Surrogate-model predictions

ML-estimated r2SCAN+rVV10 run on tetragonal Cr5B3(001)/cubic CuCl(110) interface (remark: this method failed a lab check: work of separation) finished: ideal work of separation = 2.49 J/m^2
ML-estimated r2SCAN+rVV10 run on I41/amd Mo2N(001) on Im-3m Na(110) finished: ideal work of separation = 1.21 J/m^2
ML-estimated r2SCAN+rVV10 run on Fm-3m VN(100) on P21212 Pd7Se4(100) finished: ideal work of separation = 1.6 J/m^2
ML-estimated r2SCAN+rVV10 run on P21/m TaSe3(10-2) on C2/m Ta2Te3(20-1) finished: ideal work of separation = 0.27 J/m^2
ML-estimated r2SCAN+rVV10 run on cubic ZrRu(100)/hexagonal Ti2InN(0001) interface finished: ideal work of separation = 5.31 J/m^2
ML-estimated r2SCAN+rVV10 run on Pm-3m HoHg(100) on P63/mmc Mg(0001) finished: ideal work of separation = 1.72 J/m^2
ML-estimated r2SCAN+rVV10 run on fcc Rh(100)/orthorhombic PtSi(011) interface finished: ideal work of separation = 4.2 J/m^2
ML-estimated r2SCAN+rVV10 run on rhombohedral Y2C(10-14)/CsCl-type NdCd(110) interface finished: ideal work of separation = 1.71 J/m^2
ML-estimated r2SCAN+rVV10 run on β-PbF2(110)/trigonal GeO2(10-11) interface finished: ideal work of separation = 0.83 J/m^2
ML-estimated r2SCAN+rVV10 run on I4/mcm Ta2B(101) on P-421c Pd4S(110) finished: ideal work of separation = 5.2 J/m^2
ML-estimated r2SCAN+rVV10 run on Fm-3m Au(110) on P-3m1 Zr5Te6(11-20) finished: ideal work of separation = 1.97 J/m^2
ML-estimated r2SCAN+rVV10 run on film of Co(0001) on rutile-structured ZnF2(110) (remark: this method failed a lab check: a work of adhesion's change between two substrates) finished: ideal work of separation = 0.73 J/m^2
ML-estimated r2SCAN+rVV10 run on orthorhombic NiSi(111)/trigonal TiSe2(0001) interface finished: ideal work of separation = 1.29 J/m^2
ML-estimated r2SCAN+rVV10 run on tetragonal Ir3Si(110)/fcc Th(111) interface finished: ideal work of separation = 5.12 J/m^2
ML-estimated r2SCAN+rVV10 run on tetragonal Sn(101)/rhombohedral RbLaO2(10-14) interface (remark: this method failed a lab check: work of separation) finished: ideal work of separation = 0.6 J/m^2
ML-estimated r2SCAN+rVV10 run on α-Pt2Si(112)/rhombohedral PdCoO2(01-12) interface finished: ideal work of separation = 1.94 J/m^2
ML-estimated r2SCAN+rVV10 run on Fd-3m Si(110) on Pm-3m Ca3SnO(110) finished: ideal work of separation = 1.68 J/m^2
ML-estimated r2SCAN+rVV10 run on cubic Pd3Sn(100)/L12 NbRh3(100) interface finished: ideal work of separation = 5.54 J/m^2
ML-estimated r2SCAN+rVV10 run on hcp Os(0001)/hexagonal Ti5Si3(10-10) interface finished: ideal work of separation = 5.61 J/m^2
ML-estimated r2SCAN+rVV10 run on Pm-3m YMg(100) on P21/c MoO2(10-1) finished: ideal work of separation = 3.43 J/m^2
ML-estimated r2SCAN+rVV10 run on rock-salt PaN(100)/cubic TaC(100) interface finished: ideal work of separation = 2.11 J/m^2
ML-estimated r2SCAN+rVV10 run on cubic ScPt3(110)/monoclinic Ga2O3(100) interface (remark: this method failed a lab check: work of separation) finished: ideal work of separation = 1.36 J/m^2
ML-estimated r2SCAN+rVV10 run on cubic ZrC(100)/rhombohedral KPrS2(10-14) interface (remark: this method failed a lab check: work of separation) finished: ideal work of separation = 0.63 J/m^2
ML-estimated r2SCAN+rVV10 run on cubic Cu3NbSe4(110)/cubic Tl2PtCl6(110) interface finished: ideal work of separation = 0.41 J/m^2
ML-estimated r2SCAN+rVV10 run on cubic VN(100)/hexagonal PtSn(10-10) interface finished: ideal work of separation = 1.04 J/m^2
ML-estimated r2SCAN+rVV10 run on film of V(110) on molybdenum disilicide-structured WSi2(001) (remark: this method has passed no lab check, and failed one on pairs that react) finished: ideal work of separation = 4.81 J/m^2
ML-estimated r2SCAN+rVV10 run on cubic NaF(100)/X1-La2SiO5(100) interface finished: ideal work of separation = 0.77 J/m^2
ML-estimated r2SCAN+rVV10 run on hexagonal Mg(0001)/orthorhombic MoP2(010) interface finished: ideal work of separation = 1.61 J/m^2
ML-estimated r2SCAN+rVV10 run on fcc Ag(111)/cubic YMg(100) interface finished: ideal work of separation = 2.2 J/m^2
ML-estimated r2SCAN+rVV10 run on tetragonal CuAu(110)/cubic YIr2(111) interface finished: ideal work of separation = 3.08 J/m^2
ML-estimated r2SCAN+rVV10 run on cubic LaCd(110)/cubic YPd3(110) interface finished: ideal work of separation = 3.51 J/m^2
ML-estimated r2SCAN+rVV10 run on P-3m1 SiTe2(10-10) on Imm2 Cu2SnTe3(101) finished: ideal work of separation = 0.55 J/m^2